Crystal; Symmetry; Method; Frohlich constant for electrons
BeTl4CdGe2O12; P21; ML-r2SCAN; 1.2
AgBiO2; P63/mmc; ML-r2SCAN; 1.4
CaAgSbF6; P21; ML-r2SCAN; 7
Ba3In3N5; C2/c; ML-r2SCAN; 1.0
ordered Ca0.8Ba0.2O; I4; ML-r2SCAN; 2.9
CdAs2O6 (cadmium metaarsenate); P-31m; ML-r2SCAN; 1.4
BiCoTeO6; P43; ML-r2SCAN+U; 2.9
ordered K0.5Na0.5NbSi3O9; P1; ML-r2SCAN; 11
Sr5Ta4O15; P-3c1; ML-r2SCAN; 4
NiFe2SiO6; P-3; ML-r2SCAN; 4
Na2SnSb2; Ibam; ML-r2SCAN+rVV10 and r2SCAN; 0.7
Rb2MnP2S6; P21/c; ML-r2SCAN; 6